Rough figures, taken from calculations and perturbed at random

A complex of B on the Si site and a missing Si atom in 4H-SiC was studied in approximate HSE06 (remark: B_Si–v_Si can rearrange into a lower defect), where its transition level above valence band (-1/-2) equals 1.58 eV.
A nearest-neighbor pair of an iron atom at an interstitial site and a Ga_Si substitution in silicon was studied in approximate HSE06 (remark: at or just beyond a band edge in HSE06), where its transition level above valence band (0/-1) equals 1.21 eV.
Within approximate HSE06, the C-on-O substitution paired with Sn on the Si sublattice at nearest-neighbour distance in α-quartz SiO2 is found to have a transition level for 0/-1 relative to the VBM of 4.11 eV.
Within approximate HSE06, substitutional Mg on the Hf sublattice next to an extra, interstitial H atom in o-HfO2 (space group Pca21) (remark: the host may rearrange around Mg_Hf–H_i(+2); a lower state of Mg_Hf–H_i(+2) may be missing; the host may rearrange around Mg_Hf–H_i(+1)) is found to have an energy of the +2/+1 transition above the valence band top of 0.33 eV.
A missing germanium atom in alpha-quartz GeO2 (space group P3121) was studied in approximate HSE06 (remark: v_Ge can rearrange into a lower defect), where its position of the 0/-2 level above the VBM equals 3.41 eV.
F on O's site next to interstitial H in hafnon, HfSiO4 was studied in approximate HSE06, where its +2/0 thermodynamic level (from VBM) equals 3.79 eV.